## a-Ni–Mo–Cu (74 at.% Ni, 14 at.% Mo and 12 at.% Cu)
ML-r²SCAN results
remark: a learned potential made the glass; the modulus is about 15% above a fully relaxed glass's
Young's modulus (Y): 133 GPa

## AgAlTe$_2$ (P4$_2$/nmc)
ML-HSE06 results
estimated band gap: 1.6 eV

## Al$_2$Se$_3$ (P$\bar{3}$m1), (0001) face
ML-r²SCAN+rVV10 results
surface formation energy: 0.1 J/m²

## non-crystalline SiAlBTiO$_x$ (Si:Al:B:Ti = 55:27:12:6)
ML-r²SCAN results
remark: a learned potential made the glass
static relative permittivity ε$_r$: 4.9

## Bi$_2$O$_2$Se (103) with an In$_2$Se$_3$ (10$\bar{1}$0) overlayer
ML-r²SCAN+rVV10 results
remark: this method failed a lab check
work of separation per unit area: 0.6 J/m²

## TaB$_2$/O-terminated diamond (100) stack
ML-r²SCAN with HSE06 band edges results
remark: this method failed a lab check
Schottky barrier to the conduction band: 3.6 eV

## CaTa2O4 (P-6m2), (11-20) surface
ML-r²SCAN results
VBM depth below vacuum: 3.3 eV

## HfO$_3$Sn (P2$_1$/c), (100) face
ML-r²SCAN+rVV10 results
VBM depth below vacuum: 5.5 eV

## Ga$_5$Y$_2$Zn (I4mm), (112) face
ML-r²SCAN results
workfunction: 3.9 eV

## LiNaTe (P4/nmm)
ML-r²SCAN+rVV10 results
estimated band gap: 3.0 eV

## Al$_8$Ni$_{26}$Pd$_4$TaW (Pmn2$_1$)
ML-r²SCAN results
shear elastic modulus: 89 GPa

## P$_{16}$Si$_4$Sn$_3$TiZn$_8$ (I$\bar{4}$), (116) face
ML-r²SCAN results
surface formation energy: 1.0 J/m²

## Fe2CuS4 (P4/ncc), S migration by the vacancy mechanism, charge: -2, path: the easiest
ML-r²SCAN on a learned potential's paths results
diffusion energy barrier: 0.9 eV

## ClFSr (P4/nmm), Cl monovacancy
ML-DD-RSH-CAM results
remark: further charges may be stable
E(0/-) - E$_{VBM}$: 7.9 eV

## AlInAs$_2$ (001) [zincblende (100)]/Sr$_3$BiN (110) stack
ML-r²SCAN+rVV10 with HSE06 band edges results
ΔE$_v$ (AlInAs$_2$ relative to Sr$_3$BiN): -0.7 eV

## Cd$_2$O$_7$V$_2$ (C2/c), (011) face
ML-r²SCAN results
surface formation energy: 0.6 J/m²